Estimates, from a fitted model

For each compound: ML-estimated highest optical phonon frequency [cm⁻¹]; ML-estimated bulk modulus [GPa]; ML-estimated ΔH_f [eV/atom]; ML-estimated room-temperature thermal conductivity [W/(m K)]
Se3NiSb 254 41.5 -0.31 1.51
In2W 204 105 0.17 12.1
CrTe3 (chromium tritelluride) 230 38.9 -0.27 4.24
R-3m SiO4 1254 18.7 -1.61 6.6
Dy2Al3Ge2 319 84 -0.62 19.6
Ga4C3 746 141 0.16 10.3
P2_1/m La2Cl5 253 36.2 -2.63 0.92
LiRhAu2O4 666 142 -0.78 10.2